Estimates, from a fitted model

# ML-estimated bulk modulus [gigapascals]; ML-estimated thermal conductivity [W/(m K)]; ML-estimated polycrystalline Young's modulus [GPa]
NaCaH6N3 25.8 3.05 44
LaNi2P0.94Ge1.06 122 18.5 160
P4132 Mg2Nb3N 169 9.5 210
CoH20Pd2N2O6F8 26.3 1.62 31
LaZnN2 121 4.92 160
BaAl4Si2O11 128 3.47 190
As2SSe 13.4 1.22 21
Fd-3m GeCr2O4 143 4.21 170
F2 4.01 2.33 9
Ca2.99Ba0.01Fe1.96Al0.04Se3O12 68 2.70 90
Ge4Ir2O 163 4.54 160
Mg6Fe8S15 69 2.54 80
Sb3N5 59 11.4 110
CsZrF5 21.3 1.16 31
LaMo6S8 93 2.15 110
InO4Re 204 6.1 220